Within ML-r2SCAN+rVV10, orthorhombic Sr15SnO17 (Pmm2, No. 25) (temperature: 300 K) is found to have a lattice component of thermal diffusivity of 2.07 mm²/s.
Within ML-r2SCAN, SrCaF2 (Amm2) (at 300 K) is found to have a lattice component of thermal diffusivity of 2.16 mm²/s.
monoclinic Ni3(CO3)2(OH)2 (P21/c, No. 14) (temperature: 300 K) was studied in ML-r2SCAN, where its lattice component of thermal diffusivity equals 2.18 mm²/s.
orthorhombic In2MoSbO8 (Cmmm, No. 65) (temperature: 300 K) was studied in ML-r2SCAN+U, where its lattice component of thermal diffusivity equals 9.0 mm²/s.
orthorhombic perovskite dysprosium cobaltate (temperature: 300 K) was studied in ML-r2SCAN+U, where its lattice component of thermal diffusivity equals 3.49 mm²/s.
Within ML-r2SCAN, Mg5ZnAs4 (Pmmn) (at 300 K) is found to have a lattice component of thermal diffusivity of 0.88 mm²/s.
orthorhombic CaMo2S5 (Cmcm, No. 63) (temperature: 300 K) was studied in ML-r2SCAN+U, where its lattice component of thermal diffusivity equals 1.85 mm²/s.
tetragonal Ti3V3Zn2In3O20 (P4bm, No. 100) (temperature: 300 K) was studied in ML-r2SCAN, where its lattice component of thermal diffusivity equals 0.90 mm²/s.
Within ML-r2SCAN, Mg5ZnP4 (Fmm2) (at 300 K) is found to have a lattice component of thermal diffusivity of 1.02 mm²/s.
Within ML-r2SCAN, monoclinic SrMg3(As2O7)2 (P21/c, No. 14) (temperature: 300 K) is found to have a lattice component of thermal diffusivity of 1.18 mm²/s.
Within ML-r2SCAN+rVV10, CsLuP2Se7 (C2) (at 300 K) is found to have a lattice component of thermal diffusivity of 0.346 mm²/s.
ThSnCl6 (P-31c) (at 300 K) was studied in ML-r2SCAN+rVV10, where its lattice component of thermal diffusivity equals 0.41 mm²/s.
Within ML-r2SCAN, orthorhombic AgAlTeS (I212121, No. 24) (temperature: 300 K) is found to have a lattice component of thermal diffusivity of 0.44 mm²/s.
monoclinic Ac4Mg2Zr2MnGa2O16 (P21/c, No. 14) (temperature: 300 K) was studied in ML-r2SCAN, where its lattice component of thermal diffusivity equals 1.15 mm²/s.
rhombohedral Ta2Cr3TeO12 (R-3m, No. 166) (temperature: 300 K) was studied in ML-r2SCAN+rVV10, where its lattice component of thermal diffusivity equals 3.46 mm²/s.
monoclinic ZnYAgSe3 (P21/m, No. 11) (temperature: 300 K) was studied in ML-r2SCAN, where its lattice component of thermal diffusivity equals 0.56 mm²/s.